Estimated by a model fitted to DFT

hexagonal Dy(10-11) on top of body-centered cubic W(110) | surrogate r2SCAN+rVV10 | work of separation: 3.58 J/m²
orthorhombic TaVO5(100) on top of rhombohedral MgAl2Se4(0001) | surrogate r2SCAN+rVV10 | work of separation: 0.14 J/m²
cubic Laves phase MgCu2(100) on top of monoclinic Nb2Se3(10-1) | surrogate r2SCAN+rVV10 | work of separation: 1.28 J/m²
tetragonal KrF2(112) on top of orthorhombic YCuS2(100) | surrogate r2SCAN+rVV10 | work of separation: 1.8 J/m²
orthorhombic BeSiN2(100) on top of trigonal SrMg2Sb2(10-11) | surrogate r2SCAN+rVV10 | work of separation: 1.18 J/m²
CoAl(110) deposited on YB-terminated YB2(11−21) (aluminium diboride structure) | surrogate r2SCAN+rVV10 (remark: this method has passed no lab check, and failed one on pairs that react) | work of separation: 3.39 J/m²
full-Heusler Co2FeSi(110) on top of tetragonal BaTiO3(100) | surrogate r2SCAN+rVV10 (remark: this method failed a lab check: work of separation) | work of separation: 1.89 J/m²
Ibam SiS2(010) on Pnma CuSbS2(001) | surrogate r2SCAN+rVV10 | work of separation: 0.27 J/m²
tetragonal Ti5Te4(100) on top of orthorhombic NiSi(111) | surrogate r2SCAN+rVV10 | work of separation: 1.26 J/m²
Ta(110) deposited on KTaO3(110) (cubic perovskite structure) | surrogate r2SCAN+rVV10 (remark: this method failed a lab check: a work of adhesion's change between two substrates) | work of separation: 1.86 J/m²
NaCl-type ThP(100) on top of tetragonal WSi2(101) | surrogate r2SCAN+rVV10 | work of separation: 2.23 J/m²
orthorhombic Ir2Si(001) on top of tetragonal TaRu(111) | surrogate r2SCAN+rVV10 | work of separation: 5.56 J/m²
Au(111) deposited on NbC(001) (rock salt structure) | surrogate r2SCAN+rVV10 (remark: this method has passed no lab check, and failed one on pairs that react) | work of separation: 1.7 J/m²
Be(0001) deposited on V-terminated SrVO3(001) (cubic perovskite structure) | surrogate r2SCAN+rVV10 (remark: this method has passed no lab check, and failed one on pairs that react) | work of separation: 1.62 J/m²
cubic ScPt3(111) on top of monoclinic NbSb2(10-1) | surrogate r2SCAN+rVV10 | work of separation: 2.2 J/m²
Pm-3m RuAl(100) on Fm-3m GeTe(110) | surrogate r2SCAN+rVV10 (remark: this method failed a lab check: work of separation) | work of separation: 3.72 J/m²
P4/nmm AcOCl(001) on F-43m ZnTe(110) | surrogate r2SCAN+rVV10 | work of separation: 0.33 J/m²
orthorhombic Pd2B(010) on top of orthorhombic NbB(001) | surrogate r2SCAN+rVV10 | work of separation: 3.87 J/m²
F-43m InAs(110) on Pnma LaInO3(001) | surrogate r2SCAN+rVV10 | work of separation: 1.29 J/m²
cubic PdCu3(110) on top of 3C-Ag(110) | surrogate r2SCAN+rVV10 | work of separation: 2.45 J/m²
hexagonal Cd(0001) on top of orthorhombic Bi2O2S(021) | surrogate r2SCAN+rVV10 (remark: this method failed a lab check: work of separation) | work of separation: 0.51 J/m²
hexagonal NiAs(10-10) on top of cubic GaSb(100) | surrogate r2SCAN+rVV10 (remark: this method failed a lab check: work of separation) | work of separation: 0.91 J/m²
tetragonal TiH2(101) on top of tetragonal Mo5Si3(101) | surrogate r2SCAN+rVV10 | work of separation: 3.04 J/m²
orthorhombic RuB2(001) on top of tetragonal Mo5Si3(110) | surrogate r2SCAN+rVV10 | work of separation: 4.84 J/m²
Cmcm TiSi2(001) on Pmc21 AlInN2(010) [wurtzite (10-10)] | surrogate r2SCAN+rVV10 (remark: this method failed a lab check: work of separation) | work of separation: 2.06 J/m²
α-Ti3SiC2(0001) on top of cubic ScB12(110) | surrogate r2SCAN+rVV10 | work of separation: 5.8 J/m²
hexagonal Zr(0001) on top of hexagonal WC(10-10) | surrogate r2SCAN+rVV10 | work of separation: 5.48 J/m²
Im-3m Ta(110) on Fm-3m PtIn2(110) | surrogate r2SCAN+rVV10 | work of separation: 3.48 J/m²
hexagonal YGa2(0001) on top of hexagonal AlB2(10-11) | surrogate r2SCAN+rVV10 | work of separation: 2.54 J/m²
tetragonal TaRu(101) on top of tetragonal ZnF2(100) | surrogate r2SCAN+rVV10 (remark: this method failed a lab check: work of separation) | work of separation: 2.39 J/m²
hexagonal Zr(10-10) on top of orthorhombic Rb2S3(110) | surrogate r2SCAN+rVV10 (remark: this method failed a lab check: work of separation) | work of separation: 2.46 J/m²
3C-Ag(100) on top of rhombohedral Sr2NI(11-20) | surrogate r2SCAN+rVV10 (remark: this method failed a lab check: work of separation) | work of separation: 0.85 J/m²